crystal; symmetry; system; functional; remark; (+1/0) donor level above the valence band [eV]
HgZn2S3; Fdd2; substitutional aluminum impurity at the zinc site (AlZn); ML-DD-RSH-CAM; further charges may be stable; 2.64
Br2Te; Fm-3m; tellurium self-interstitial (Te_i); ML-HSE06; further charges may be stable; 1.23
Ba2MgAs2; Cmc21; substitutional sulfur impurity at the arsenic site (SAs); ML-r2SCAN+rVV10 with HSE06 band edges; further charges may be stable; 1.47
SrMnGe2S6; C2/c; germanium-on-strontium antisite (GeSr); ML-r2SCAN with HSE06 band edges; further charges may be stable; 0.42
Se; R-3; hydrogen interstitial (H_i); ML-r2SCAN+rVV10 with HSE06 band edges; further charges may be stable; 0.68
Ba3Sn2; P43212; In on Sn's site; ML-DD-RSH-CAM; further charges may be stable; 0.15
Ge3SSe2; P3m1; Si on Ge's site; ML-HSE06; further charges may be stable; 0.17
SrIn2P2; P63/mmc; substitutional sulfur impurity at the phosphorus site (SP); ML-DD-RSH-CAM; further charges may be stable; 0.99
CsTl2F3; Pmc21; thallium vacancy (VTl); ML-r2SCAN with HSE06 band edges; further charges may be stable; 0.58
InSbO4; P21/c; substitutional tellurium impurity at the antimony site (TeSb); ML-HSE06; further charges may be stable; 2.71
ZrNiSn; F-43m; substitutional praseodymium impurity at the tin site (PrSn); ML-r2SCAN with HSE06 band edges; "further charges may be stable; 4f levels left out"; 0.02
BaYSe2F; P4/mmm; interstitial F; ML-HSE06; further charges may be stable; 0.31
SrGa2Te4; I-4; Te on Sr's site; ML-DD-RSH-CAM; further charges may be stable; 0.43
K3TaS4; P-43m; potassium-on-tantalum antisite (KTa); ML-r2SCAN with HSE06 band edges; further charges may be stable; 1.20
AgCuCdSiTe4; I-4; substitutional calcium impurity at the copper site (CaCu); ML-HSE06; further charges may be stable; 1.13
ZnGa2O4; Imma; substitutional silicon impurity at the gallium site (SiGa); ML-r2SCAN with HSE06 band edges; further charges may be stable; 3.33
Zn3BeSe4; I-42m; Se on Zn's site; ML-HSE06; further charges may be stable; 0.63
BaReSbO7; R-3; O vacancy; ML-DD-RSH-CAM; further charges may be stable; 4.15
AgBi2Se3Cl; P21/m; Sb on Se's site; ML-r2SCAN+rVV10 with HSE06 band edges; further charges may be stable; 0.21
PrClF2; Pnma; interstitial Mg; ML-r2SCAN with HSE06 band edges; "further charges may be stable; 4f levels left out"; 6.37
TlCd(NO2)3; R3; hydrogen interstitial (H_i); ML-r2SCAN with HSE06 band edges; further charges may be stable; 1.91
ScAlN2; P3m1; Si on Al's site; ML-HSE06; further charges may be stable; 3.73
BaHgSnS4; Ama2; substitutional lead impurity at the sulfur site (PbS); ML-r2SCAN+rVV10 with HSE06 band edges; further charges may be stable; 1.64
MgAlPSe; R3m; Al on Mg's site; ML-r2SCAN+rVV10 with HSE06 band edges; further charges may be stable; 2.87